Approximate values: calculated results with some random noise added.

Evaluating the work of separation for an Ag (111) coating on Mo2C (110) (ζ-Fe2N type) with approximate r²SCAN+rVV10 gives about 3.07 J/m².
Within the approximate DFT-r2SCAN approximation, the conduction band offset (Ge less Si) for the interface between Ge and the Si(111) substrate takes the value 0.30 eV.
Here the segregation energy (from the interior of Si) for an interstitial oxygen impurity at the film-substrate interface of Si0.75Ge0.25 on Si(001) (1.69×10¹⁴ cm⁻²) (remark: the alloy is an ordered stand-in; a nearly equal site gives another shift) is given by approximate DFT-r2SCAN as about -0.05 eV.
Modelling tellurium substituted for arsenic at the interface of AlAs grown on GaAs(001) (1.56×10¹⁴ cm⁻²) with approximate DFT-r2SCAN, one finds that the segregation energy (from the interior of GaAs) is 0.00 eV.
Checked the approximate DFT-HSE06 binding energy (positive if they attract) (Mg_Si(-2) + Zr_Si(0) → Mg_Si–Zr_Si(-2)) for Mg on Si's site next to Zr on Si's site in α-quartz SiO2 (P3221) and got -0.24 eV.
The approximate DFT-HSE06 value of the binding energy (positive if they attract) (between neutral defects) for P on In's site next to a vacancy of In in zinc-blende InP (F-43m) (remark: P_In–v_In can rearrange into a lower defect; v_In(0) can rearrange into a lower defect; the host may rearrange around v_In(0); v_In can rearrange into a lower defect) is 2.03 eV.
For a system consisting of ZrNBr/WS2 bilayer, the approximate r²SCAN+rVV10 with HSE06 band edges electron barrier from the lower sheet into the upper is -0.52 eV.
Approximate PBE0 | substitutional Ti on the Mg site next to substitutional Al on the Mg site (Ti_Mg–Al_Mg) in rocksalt magnesium oxide | transition level above valence band (+2/+1) | about 5.21 eV
System: diffusion of the N_O-Va_O complex in rocksalt magnesium oxide (Fm-3m, no. 225, singly negative); functional: approximate DFT-HSE06; top of the highest hop in which the guest moves: 5.14 eV.
If approximate r²SCAN+rVV10 with HSE06 band edges is used for PtS2/PtSSe bilayer, the resulting electron barrier from the lower sheet into the upper is -0.60 eV.
Method: approximate DFT-r2SCAN; property: free energy of segregation to grain boundaries; structure: Cu in W at 450 K; value: -1.33 eV.
According to approximate DFT-HSE06, the binding energy (positive if they attract) (between neutral defects) for a Se substitutional next to a Se substitutional (Se_Si–Se_Si) in diamond cubic silicon equals 1.63 eV.
Using approximate r²SCAN (VASP, relaxed), we find that the shift of the electron barrier for P substituting for Si in plane 4 (site 1, 4 Si neighbors) at the a-Co0.50Si0.50/Si interface, sample 2 is -0.8 eV.
Entry for a H interstitial next to substitutional Li on the Zn site (H_i–Li_Zn) in zincblende zinc selenide (F-43m, no. 216): approximate DFT-HSE06 binding energy (positive if they attract) (between neutral defects) = about 2.76 eV.
Using approximate DFT-r2SCAN, we find that the transition level above valence band (+1/-1) for the O self-interstitial next to substitutional C on the Al site (O_i–C_Al) in α-aluminum oxide (R-3c, no. 167) is 1.94 eV.
The short answer is that the approximate r²SCAN with HSE06 band edges hole barrier for the AlN (10-10)–CuAl2 interface (remark: this method failed its lab check) is about 2.62 eV.
